compound & symmetry & functional & remark & highest phonon wavenumber at q = 0 (without LO–TO splitting) [cm^-1] \\
\hline
monoclinic MgAl2TeSe3 & P2/c & ML-r2SCAN+rVV10 & without LO-TO splitting & 431 \\
rhombohedral ThHOBr & R3m & ML-r2SCAN+rVV10 & without LO-TO splitting & 1316 \\
monoclinic InSi7Te17 & Cm & ML-r2SCAN+rVV10 & without LO-TO splitting & 408 \\
NbS(PS4) & P4/nmm & ML-HSE06 hybrid DFT & without LO-TO splitting & 648 \\
tetragonal Ba2Ag2SeOF2 & P4mm & ML-r2SCAN meta-GGA & without LO-TO splitting & 364 \\
monoclinic K7NaNb8O16F16 & Pm & ML-r2SCANh & without LO-TO splitting & 970 \\
monoclinic Cu6I5Br & Cm & ML-r2SCAN+rVV10 & without LO-TO splitting & 182 \\
cubic GeH2 & Fm-3m & ML-r2SCAN meta-GGA & without LO-TO splitting & 1543 \\
In2ZnTi3O10 & P31 & ML-r2SCAN meta-GGA & without LO-TO splitting & 782 \\
cubic Ti4Mn2O & Fd-3m & ML-r2SCAN meta-GGA & without LO-TO splitting & 478 \\
orthorhombic Mg4Zn2SiSe6I & Cmc21 & ML-r2SCAN+rVV10 & without LO-TO splitting & 393 \\
monoclinic LiZn(NH2)3 & P21/c & ML-r2SCAN+rVV10 & without LO-TO splitting & 3622 \\
tetragonal UGeSe & I4/mmm & ML-r2SCAN meta-GGA & without LO-TO splitting & 187 \\
In3GaO & Pm-3m & ML-r2SCAN meta-GGA & without LO-TO splitting & 313 \\
CsIn8As7Te2 & P-4m2 & ML-r2SCAN meta-GGA & without LO-TO splitting & 221 \\
tetragonal CuGa2AsS2 & I-4m2 & ML-r2SCAN+rVV10 & without LO-TO splitting & 344 \\
orthorhombic Zn6NiPdRu4 & Pmmn & ML-r2SCAN meta-GGA & without LO-TO splitting & 260 \\
MnMgZr2O6 & P1 & ML-PBEsol+U & without LO-TO splitting & 659 \\
tetragonal CuCaCl4 & I4/mcm & ML-r2SCAN meta-GGA & without LO-TO splitting & 316 \\
orthorhombic Co2FeHf & Pbcm & ML-r2SCAN meta-GGA & without LO-TO splitting & 295 \\
rhombohedral Sr2LaBiO6 & R-3 & ML-r2SCAN meta-GGA & without LO-TO splitting & 640 \\
cubic K2Ba2(O2)3 & I213 & ML-r2SCAN meta-GGA & without LO-TO splitting & 898 \\
tetragonal BeCdSn2As4 & I-4 & ML-r2SCAN+rVV10 & without LO-TO splitting & 477 \\
Ag2SF6 & P42/mnm & ML-r2SCAN0 & without LO-TO splitting & 671 \\